Formula  Symmetry  Theory  Result
Zr5Au2N3  R-3m  ML-r2SCAN meta-GGA  states at the Fermi level 0.495 per eV per atom
IrCa3Si3  Cmcm  ML-r2SCAN meta-GGA  interband ε2 (1.25 eV) 14.2